Estimates, from a fitted model

Columns: ML-estimated energy gap [electron volts]; ML-estimated atomic volume Ω [Å³]
Ba9InSb2O9 1.55, 24.2
NaLi3Se2 3.68, 19.36
BiCuW0.05Te0.95O 0.40, 19.53
Eu0.32Pb0.68Se 0.84, 29.2
Al0.8In0.2As 2.15, 23.6
MnAl2Cs2Br2O6 2.85, 22.0
NiO2Cl2 2.49, 16.24
Zn11Sb18 0.68, 27.1
Ho2LuNiS5 1.09, 20.1
ZnSb2CrO7 2.64, 11.12
YbAlAg0.8Cu0.2S3.5 2.15, 21.2
BiCuOS0.68Se0.32 0.95, 16.63
RbH4Ti2C4BrO3 2.63, 14.43
CrH6Br2O5 2.42, 12.25
ZnCu3SnS5 1.30, 19.54
Ni0.7Mn0.3Ga2Se4 1.44, 23.3